# ML estimates for possibly hypothetical materials (not calculations)

triclinic Cu₃Nb₂O₈(-111) surface (space group No. 2) by ML-r²SCAN+U+rVV10 => ionization potential 7.0 eV
orthorhombic KNaGeO₃(010) surface (space group No. 33) by ML-DFT-r2SCAN => ionization potential 4.0 eV
rhombohedral CsLiBi₂Se₄(0001) surface (space group No. 166) by ML-r²SCAN+rVV10 => ionization potential 2.4 eV
tetragonal TlAlC₄S₄(101) surface (space group No. 88) by ML-DFT-r2SCAN => ionization potential 6.3 eV
Cs2Mg2TiV2O10 (space group Fmm2), (100) surface by ML-DFT-r2SCAN => ionization potential 4.8 eV
triclinic RbLiAlBSe₂S₂(-241) surface (space group No. 2) by ML-DFT-r2SCAN => ionization potential 5.1 eV
tetragonal RbNa₂NbGe₂O₈(001) surface (space group No. 99) by ML-DFT-r2SCAN => ionization potential 4.6 eV
monoclinic Sr₂Ca₃P₄(11-1) surface (space group No. 14) by ML-DFT-r2SCAN => ionization potential 3.1 eV